In place of calculations or measurements, all entries below give a machine-learned model's estimate of what the named method would yield. Some random noise has been added.

For Nb substituting for Ge with a single Ti interstitial as its nearest neighbour in Ge, the estimated HSE06 pair binding strength (energy by which the neutral pair lies below its separate neutral constituents) is about 1.8 eV.
With the estimated HSE06 functional, the binding energy (neutral pair relative to its separate neutral parts, positive if bound) for the Ni interstitial and one Zr atom in an interstitial position on neighbouring sites in SiGe, ordered as zinc blende (the real alloy is random) works out to 1.3 eV.
For one Re atom in place of a host Si atom and substitutional Re side by side in silicon, the estimated HSE06 pair stabilization energy (energy saved by combining two neutral defects into a neutral complex) is 1.6 eV.
For a vacancy whose nearest neighbours include two Bi and two P in Ge (Fd-3m) (remark: all defects neutral), the overall binding energy at the estimated HSE06 level of theory is 6.47 eV.
Estimated HSE06 puts the binding energy (drop in energy from two distant neutral defects to one neutral pair) for Si containing the Cu interstitial and substitutional Al as nearest neighbours at 1.8 eV.
The table lists the estimated HSE06 defect-pair binding energy for the 1NN complex of substitutional P on the Ge site with the S interstitial in Ge (Fd-3m) (remark: all defects neutral) as about 0.8 eV.
Entry for the nearest-neighbour configuration of Hf at an interstitial site and a substitutional Ag atom in silicon: estimated HSE06 neutral-pair binding energy (positive when the pair is more stable than its separate neutral parts) = 1.9 eV.
In the case of the vacancy-dopant cluster As2ZnV in germanium (remark: all defects neutral), the total vacancy-dopant binding energy from estimated HSE06 is 3.9 eV.
With the estimated HSE06 functional, the binding energy for Si (Fd-3m) containing Sn on a host lattice site and the Zr-on-Si substitution as nearest neighbours (remark: all defects neutral) works out to about 0.6 eV.
For one Ba atom in place of a host Ge atom in the first coordination shell of a single Ga atom replacing Ge in SiGe (remark: all defects neutral), the binding energy expected from estimated HSE06 is 0.67 eV.
Here the pair binding energy for the Pt interstitial directly beside an extra Ru atom between lattice sites in SiGe (remark: all defects neutral) is given by estimated HSE06 as 0.7 eV.
For a system consisting of substitutional Be on the Ge site with the Fe_i defect as its nearest neighbour in Ge (Fd-3m) (remark: all defects neutral), the estimated HSE06 defect-defect binding energy is 1.8 eV.
Note on the nearest-neighbour configuration of the Cr interstitial and the Na_i defect in Ge (Fd-3m): association energy (energy released on pairing, with all species neutral) with estimated HSE06 is about 0.9 eV.
The predicted pair binding energy for substitutional P on the Ge site as a nearest neighbour of Al at an interstitial site in SiGe, ordered as zinc blende (the real alloy is random) (remark: all defects neutral), using estimated HSE06, is about 0.3 eV.
Evaluating the pair binding energy for a complex of P on the Si sublattice and the Y_Si substitutional defect at nearest-neighbour separation in silicon (remark: all defects neutral) with estimated HSE06 gives 2.33 eV.
Within the estimated HSE06 approximation, the pair binding energy (energy of the isolated neutral defects minus that of the neutral pair) for one Co atom in place of a host Si atom next to a substitutional Br atom in Si takes the value 1.92 eV.
